Rough figures, taken from calculations and perturbed at random

wurtzite GaN (P6_3mc, hexagonal), Ge_{Ga}–Li_{Ga} pair
functional: approximate HSE06 hybrid DFT
complex binding energy ((Ge_{Ga}-Li_{Ga})^× formed from Ge_{Ga}^• + Li_{Ga}′, positive = bound): 0.85 eV

monoclinic HfO2 (P2_1/c, monoclinic), Ca_{Hf}–Nb_{Hf} pair
functional: approximate HSE06 hybrid DFT
complex binding energy ((Ca_{Hf}-Nb_{Hf})′ formed from Ca_{Hf}′′ + Nb_{Hf}^•, positive = bound): 0.56 eV

4H-SiC, P_{Si}–Ti_{Si} pair
functional: approximate HSE06 hybrid DFT
complex binding energy ((P_{Si}-Ti_{Si})^• formed from P_{Si}^• + Ti_{Si}^×, positive = bound): 0.4 eV